Estimates only: a machine-learned model predicted what each named method would give, and no value below is a calculation or measurement. Some random noise has been added.

For a single O interstitial at the interface that Si3Ge(001) forms with amorphous Al2O3 (remark: an idealized interface; a learned potential made the glass), the segregation energy at the ML-predicted r2SCAN level of theory is -2.1 eV.
For the Mo interstitial trapped by the SbV complex in Si, ML-predicted HSE06 gives the neutral-interstitial binding energy as about 2.73 eV.
The defect-pair binding energy that ML-predicted HSE06 assigns to the F-on-S substitution with the S vacancy as its nearest neighbour in ZnS (remark: all defects neutral) is 1.32 eV.
Within ML-predicted HSE06, the cluster binding energy (isolated neutral vacancy and dopants minus the neutral cluster) for a vacancy whose nearest neighbours include one In and three Be in Ge comes to 2.2 eV.
The ML-predicted HSE06 value of the capture energy (drop in energy on adding one neutral interstitial to the neutral cluster) for the C3V complex in silicon after capturing interstitial Mn is 3.00 eV.
ML-predicted HSE06 pair stabilization energy (energy saved by combining two neutral defects into a neutral complex) for the C-on-Sr substitution next to interstitial vanadium in tetragonal SrTiO3: 4.5 eV.
The ML-predicted r2SCAN data give the work of separation (relaxed, with the impurity staying on whichever surface gives the lower energy) for the interface between Sb(0001) and C54-type TiSi2(111) containing an amount of H equivalent to 0.57 ML (remark: not checked against measurements) as 0.39 J/m2.
Within ML-predicted HSE06, the defect binding energy (pair and separate parts all uncharged, positive means bound) for a single W atom replacing Hf and Cu occupying one Si site in adjacent positions in the HfSiO4 (I41/amd) lattice comes to 2.47 eV.
According to ML-predicted r2SCAN, the dopant segregation energy (best interface site relative to the semiconductor interior, negative if the interface is preferred) for the ScGe/Si(110) heterointerface hosting Mg substituting for Si (remark: an idealized interface) equals about -3.9 eV.
The pair binding energy (energy of the isolated neutral defects minus that of the neutral pair) for one Co atom in place of a host Si atom as a nearest neighbour of the F_Si substitutional defect in SiGe, ordered as zinc blende (the real alloy is random), according to ML-predicted HSE06, is about 0.9 eV.
